Estimated by a model fitted to DFT

HfO2 (Pca21), Lu on Hf's site next to interstitial Mn; ML-HSE06; pair binding energy for Lu_Hf′ + Mn_i′ → (Lu_Hf–Mn_i)′′ (> 0 is attractive): 0.04 eV
HfZrO4 (#7), phosphorus–nitrogen complex (P_Hf–N_i), modeled as an ordered alloy; ML-estimated HSE06; pair binding energy for E_F at midgap (> 0 is attractive): 1.34 eV
alpha-Al2O3 (#167), calcium–tin complex (Ca_Al–Sn_Al); ML-predicted HSE06; pair binding energy for neutral defects (> 0 is attractive): 5.57 eV
3C-SiC, germanium–selenium complex (Ge_Si–Se_C); surrogate HSE06; pair binding energy for neutral defects (> 0 is attractive): -0.09 eV
α-quartz SiO2 (#154), carbon–iodine complex (C_Si–I_O); ML-HSE06; pair binding energy for C_Si^{×} + I_O^{×} + e⁻ → (C_Si–I_O)′ (> 0 is attractive): 3.66 eV
diamond-cubic Ge (Fd-3m), interstitial Li next to interstitial N; ML-estimated HSE06; pair binding energy for E_F at midgap (> 0 is attractive): 0.88 eV
diamond (C), selenium–beryllium complex (Se_C–Be_i); estimated HSE06; pair binding energy for Se_C^{•} + Be_i^{•} → (Se_C–Be_i)^{••} (> 0 is attractive): -0.04 eV
Si, silicon self-interstitial complexed with interstitial vanadium; ML-estimated HSE06; pair binding energy for neutral defects (> 0 is attractive): 2.46 eV
monoclinic ZrO2, lutetium–vacancy complex (Lu_Zr–Vac_O); estimated HSE06; pair binding energy for Lu_Zr′ + Vac_O^{•} → (Lu_Zr–Vac_O)^{×} (> 0 is attractive): 0.4 eV
GaP, silver–vacancy complex (Ag_Ga–Vac_P); estimated HSE06; pair binding energy for E_F at the CBM (> 0 is attractive): 0.13 eV
AlN, germanium–potassium complex (Ge_Al–K_i); surrogate HSE06; pair binding energy for Ge_Al′ + K_i^{•} → (Ge_Al–K_i)^{×} (> 0 is attractive): 1.15 eV
β-Ga2O3, zirconium–potassium complex (Zr_Ga–K_i); ML-predicted HSE06; pair binding energy for Zr_Ga^{•} + K_i^{•} → (Zr_Ga–K_i)^{••} (> 0 is attractive): -0.35 eV
ZnO, tantalum–nitrogen complex (Ta_Zn–N_i); ML-HSE06; pair binding energy for Ta_Zn^{••} + N_i^{×} → (Ta_Zn–N_i)^{••} (> 0 is attractive): 2.07 eV